Task: estimate the ML-HSE06 + SOC result for the junction between Ge and ZnxCd1−xS (x = 0.4375), strained to GaAs (001) (remark: this method failed a lab check).
Answer: valence band lineup (Ge measured from Zn0.4375Cd0.5625S) 1.99 eV

Task: estimate the ML-HSE06 + SOC result for Mg0.3125Zn0.6875O/In0.125Ga0.875N on GaN(10−10) (remark: this method failed a lab check).
Answer: valence band lineup (Mg0.3125Zn0.6875O measured from In0.125Ga0.875N) -0.36 eV